Rough figures, taken from calculations and perturbed at random

A Ti_Hf substitution beside Si replacing a Hf atom in o-HfO2 (space group Pca21) was studied in approximate HSE06 (remark: the host may rearrange around Si_Hf–Ti_Hf(+2)), where its E(+2/+1) − E_VBM equals 0.58 eV.